Values estimated by a neural network for real and hypothetical materials (not first-principles results):

formula & functional & remark & static dielectric constant \\
\hline
amorphous Al57La43 oxide & ML-r2SCAN meta-GGA & a learned potential made the glass & 15.8 \\
Sc0.37Al0.36Hf0.27O1.635 glass & ML-r2SCAN meta-GGA & a learned potential made the glass & 15.8 \\
amorphous Sb98Hf2 oxynitride with 84% N & ML-r2SCAN meta-GGA & a learned potential made the glass & 25.1 \\
In0.6Al0.32Zn0.08O1.46 glass & ML-r2SCAN meta-GGA & a learned potential made the glass & 13.5 \\
SiAlZrOxNy glass (Si:Al:Zr = 51:29:20, O:N = 57:43) & ML-r2SCAN meta-GGA & a learned potential made the glass & 10.6 \\
Si0.6La0.2Hf0.2O1.9 glass & ML-r2SCAN meta-GGA & a learned potential made the glass & 9.6 \\
Ge0.19Sb0.27Se0.34S0.2 glass & ML-r2SCAN meta-GGA & a learned potential made the glass & 18.3 \\
amorphous Sb17Ge13Se41S29 & ML-r2SCAN meta-GGA & a learned potential made the glass & 12.1 \\
amorphous P51Hf49 oxide & ML-r2SCAN meta-GGA & a learned potential made the glass & 8.6 \\
Hf0.12Ta0.09As0.37Te0.42 glass & ML-r2SCAN meta-GGA & a learned potential made the glass & 21.3 \\
Si0.37Ge0.36Hf0.27O2 glass & ML-r2SCAN meta-GGA & a learned potential made the glass & 7.19 \\
Zr0.83Y0.17O1.915 glass & ML-r2SCAN meta-GGA & a learned potential made the glass & 23.2 \\
SiLaOxNy glass (Si:La = 85:15, O:N = 83:17) & ML-r2SCAN meta-GGA & a learned potential made the glass & 7.37 \\
HfAlOxNy glass (Hf:Al = 56:44, O:N = 82:18) & ML-r2SCAN meta-GGA & a learned potential made the glass & 16.1 \\
GeAlSiOxNy glass (Ge:Al:Si = 60:34:6, O:N = 57:43) & ML-r2SCAN meta-GGA & a learned potential made the glass & 9.8 \\
B0.91La0.09O1.5 glass & ML-r2SCAN meta-GGA & a learned potential made the glass & 5.36 \\